compound & symmetry & case & functional & remark & result \\
\hline
In₀.₇₅Ga₀.₂₅As/In₀.₃₇₅Al₀.₆₂₅As₀.₈₁₂₅Sb₀.₁₈₇₅ heterostructure, (001) orientation, at the in-plane lattice constant of GaSb & - & - & ML-HSE06 + SOC & this method failed a lab check & ΔE_v (first layer relative to the second layer) 0.1 eV \\
PuTiFe₂ & No. 123 & - & ML-r²SCAN & - & heat of formation 0.0 eV/atom \\
PaTa₂B₃O₁₂ & No. 70 & - & ML-r²SCAN & - & valence-band hole effective mass 2.2 m_0 \\
Mn₃S₄ & No. 227 & - & ML-r²SCAN & - & shear modulus 20 GPa \\
orthorhombic MoO₃(100) covered by orthorhombic ScAlN₂(010) [wurtzite (10-10)] & - & - & ML-r²SCAN+rVV10 & this method failed a lab check & interfacial work of separation 1.2 J m-2 \\
Li4Re2OI10 & P1 & - & ML-r²SCAN+rVV10 & - & valence-band hole effective mass 2.1 m_0 \\
NaHgS & No. 129 & neutral Hg vacancy defect, Hg-rich limit & ML-r²SCAN+rVV10 & - & energy of formation 0.9 eV \\
amorphous Si89Ba11 oxynitride with 40% N & - & - & ML-r²SCAN+rVV10 & a learned potential made the glass & formation energy -2.2 eV/atom \\
PdPb₂ in contact with O-terminated diamond(100) & - & - & ML-r²SCAN & - & specific interface energy γ_i -1.6 J m-2 \\
Zr4Ni7Pd7 & Immm & - & ML-r²SCAN & - & estimated band-gap energy 0.0 eV \\
Bi3Co on amorphous SiO2 & - & - & ML-r²SCAN & a learned potential made the glass & unrelaxed work of separation 0.0 J m-2 \\
Ba2YTm3Mg3O11 & R3m & Tm and Y on each other's sites, charge: 0 & ML-r²SCAN & - & formation energy of a close antisite pair -0.1 eV \\
orthorhombic AgCuS(001)/hexagonal CaP(10-10) & - & - & ML-r²SCAN+rVV10 with HSE06 band edges & - & ΔE_v (film relative to the substrate) -0.4 eV \\
(1 1 -2)-oriented Ca₄MoTi₃Si₄O₂₀ surface & No. 2 & - & ML-r²SCAN & - & ionisation energy 4.7 eV \\
monoclinic Cu₂GeSe₃(010) covered by trigonal HfS₂(0001) & - & - & ML-r²SCAN+rVV10 & this method failed a lab check & interfacial work of separation 0.2 J m-2 \\
Yb in contact with AlGaN₂(000-1) & - & - & ML-r²SCAN with HSE06 band edges & this method failed a lab check & n-type barrier height 1.7 eV \\